# Estimates from a network trained on simulations for real and hypothetical materials (not simulated directly)

compound	symmetry	method	reflectance below the gap
LiP4N7	C2/c	ML-HSE06 hybrid DFT	0.105
SiAg$_{8}$Ge$_{3}$S$_{12}$	P4/mbm	ML-r2SCAN meta-GGA	0.197
Al$_{3}$CoPS$_{3}$O	Pbca	ML-r2SCAN meta-GGA	0.168
Ba$_{3}$(BO$_{3}$)(NbO$_{4}$)	P6$_{3}$mc	ML-HSE06 hybrid DFT	0.089
AgZnAsSe$_{3}$	P2/m	ML-r2SCAN meta-GGA	0.299
ZrNCl	R$\bar{3}$m	ML-r2SCAN and r2SCAN+rVV10	0.152
PdIrF6	R-3	ML-r2SCAN and HSE06	0.088
CdZrO3	Pnma	ML-HSE06 hybrid DFT	0.132
Ba$_{4}$SbPO	Cmcm	ML-HSE06 hybrid DFT	0.211
Sr2LaNbN4	Pmn21	ML-r2SCAN meta-GGA	0.162
fergusonite GdNbO$_{4}$	-	ML-HSE06 hybrid DFT	0.123
Zn4B6O13	I-43m	ML-r2SCAN+U and HSE06	0.073
Pb2Mn(PO4)2	P21/c	ML-HSE06 hybrid DFT	0.088
Zn2Ga2O5	Imma	ML-HSE06 hybrid DFT	0.102
LiSbF6	R-3	ML-r2SCAN meta-GGA	0.0301
Nd2SiO5	C2/c	ML-r2SCAN meta-GGA	0.091
FrCs$_{7}$BaSr$_{7}$F$_{24}$	R$\bar{3}$	ML-PBEsol+U	0.0395
Pr$_{2}$SiO$_{4}$(CO$_{3}$)	P$\bar{1}$	ML-r2SCAN meta-GGA	0.090
MnGeO$_{3}$	C2/c	ML-r2SCAN+U and HSE06	0.092
LiYMo$_{2}$O$_{8}$	C2/c	ML-r2SCAN meta-GGA	0.120
SrAgScSe3	P21/m	ML-r2SCAN meta-GGA	0.213
BaCa3Se4	P1	ML-r2SCAN and r2SCAN+rVV10	0.150
MnZrSnO$_{6}$	R3	ML-HSE06 hybrid DFT	0.155
Zn$_{2}$Cu(PO$_{4}$)$_{2}$	C2/m	ML-r2SCAN and HSE06	0.072